| compound | space group | theory | ε″(633 nm) |
|---|---|---|---|
| Hf3TiPd12Pt8 | R3m | ML-DFT (r2SCAN) | 29.1 |